## Al0.75Ga0.25As0.6875Sb0.3125/Ga0.3125In0.6875P interface, strained to GaAs (001)
ML-HSE06 + spin-orbit coupling results
remark: this method failed a lab check
hole barrier from Al0.75Ga0.25As0.6875Sb0.3125 into In0.6875Ga0.3125P: 0.57 eV

## Si0.75Ge0.25/Hg0.125Cd0.3125Mg0.5625S on AlAs(110)
ML-HSE06 + spin-orbit coupling results
remark: this method failed a lab check
hole barrier from Si0.75Ge0.25 into Hg0.125Cd0.3125Mg0.5625S: 1.87 eV

## Ge/Ge0.40625Si0.59375 interface, strained to Si0.5625Ge0.4375 (001)
ML-HSE06 + spin-orbit coupling results
remark: this method failed a lab check
hole barrier from Ge into Si0.59375Ge0.40625: 0.61 eV

## In0.375Ga0.625As0.875Sb0.125/Al0.875Ga0.125Sb on InAs(110)
ML-HSE06 + spin-orbit coupling results
remark: this method failed a lab check
hole barrier from In0.375Ga0.625As0.875Sb0.125 into Al0.875Ga0.125Sb: -0.03 eV

## AlP0.0625As0.9375/AlAs interface, strained to GaAs (110)
ML-HSE06 + spin-orbit coupling results
remark: this method failed a lab check
hole barrier from AlAs0.9375P0.0625 into AlAs: -0.02 eV

## CdS0.625Te0.375/Zn0.125Cd0.8125Mg0.0625Se on ZnTe(001)
ML-HSE06 + spin-orbit coupling results
remark: this method failed a lab check
hole barrier from CdS0.625Te0.375 into Zn0.125Cd0.8125Mg0.0625Se: 0.36 eV

## AlAs0.4375P0.0625Sb0.5/Cd0.5Zn0.5Se interface, strained to InP (001)
ML-HSE06 + spin-orbit coupling results
remark: this method failed a lab check
hole barrier from AlAs0.4375P0.0625Sb0.5 into Zn0.5Cd0.5Se: 0.94 eV

## In0.6875Al0.3125As/In0.875Al0.125As0.375P0.625 on Si0.90625Ge0.09375(001)
ML-HSE06 + spin-orbit coupling results
remark: this method failed a lab check
hole barrier from In0.6875Al0.3125As into In0.875Al0.125As0.375P0.625: 0.22 eV

## Al0.875In0.125Sb/GaSb0.75P0.25 interface, strained to GaSb (110)
ML-HSE06 + spin-orbit coupling results
remark: this method failed a lab check
hole barrier from In0.125Al0.875Sb into GaP0.25Sb0.75: -0.22 eV

## CdS0.6875Se0.0625Te0.25/In0.5Al0.5As0.5Sb0.5 interface, strained to InP (001)
ML-HSE06 + spin-orbit coupling results
remark: this method failed a lab check
hole barrier from CdS0.6875Se0.0625Te0.25 into In0.5Al0.5As0.5Sb0.5: -0.99 eV

## Al0.6875Ga0.3125Sb/In0.0625Al0.9375Sb on Ge(110)
ML-HSE06 + spin-orbit coupling results
remark: this method failed a lab check
hole barrier from Al0.6875Ga0.3125Sb into In0.0625Al0.9375Sb: 0.10 eV

## MgTe0.875Se0.125/In0.25Al0.25Ga0.5As interface, strained to InAs (110)
ML-HSE06 + spin-orbit coupling results
remark: this method failed a lab check
hole barrier from MgSe0.125Te0.875 into In0.25Al0.25Ga0.5As: -0.80 eV

## CdSe/In0.25Al0.4375Ga0.3125As0.0625Sb0.9375 interface, strained to Si0.84Ge0.16 (001)
ML-HSE06 + spin-orbit coupling results
remark: this method failed a lab check
hole barrier from CdSe into In0.25Al0.4375Ga0.3125As0.0625Sb0.9375: -1.55 eV

## Al0.625Ga0.375Sb/Hg0.625Cd0.375S on Zn0.0625Mg0.9375Se(001)
ML-HSE06 + spin-orbit coupling results
remark: this method failed a lab check
hole barrier from Al0.625Ga0.375Sb into Hg0.625Cd0.375S: 1.32 eV

## Zn0.25Cd0.75Se/Zn0.125Cd0.8125Mg0.0625Se on GaSb(001)
ML-HSE06 + spin-orbit coupling results
remark: this method failed a lab check
hole barrier from Zn0.25Cd0.75Se into Zn0.125Cd0.8125Mg0.0625Se: 0.08 eV

## In0.0625Al0.9375As0.8125P0.1875/In0.5Al0.5P on GaAs0.625Sb0.375(110)
ML-HSE06 + spin-orbit coupling results
remark: this method failed a lab check
hole barrier from In0.0625Al0.9375As0.8125P0.1875 into In0.5Al0.5P: 0.19 eV